Mg6CP2Se3 in C2/m by ML-r2SCAN -> A^U 0.24
Na4Ta3MnB12F4 in P-6m2 by ML-r2SCAN -> A^U 2.0
FrCaH3 in Pm-3m by ML-r2SCAN -> A^U 0.19
NiCr2GeO6 in R3 by ML-r2SCAN+U -> A^U 0.06
Co3Ir5 in C2/c by ML-r2SCAN -> A^U 0.3
YMgZr11Zn4 in Cm by ML-r2SCAN -> A^U 0.7
Sr2AgP2Si in Fmmm by ML-r2SCAN -> A^U 0.5
MgMn2Pt9 in P4/mmm by ML-r2SCAN -> A^U 0.3
La4Ni2Ge3P3Pd8 in Pmn21 by ML-r2SCAN -> A^U 0.14
SnSbGaS4 in P21 by ML-r2SCAN+rVV10 -> A^U 1.4
Pt6NiSn2 in P-62m by ML-r2SCAN -> A^U 1.0
Co2Mn3O8 in C2/m by ML-r2SCAN+U -> A^U 1.6
Ca2Mg2Ga3SiW6 in P-1 by ML-r2SCAN -> A^U 0.7
TaPd5P in P4/mmm by ML-r2SCAN -> A^U 0.8
Sc2Al4O9 in P-3c1 by ML-r2SCAN -> A^U 0.12
CaLaBSi3 in Fmmm by ML-r2SCAN -> A^U 0.28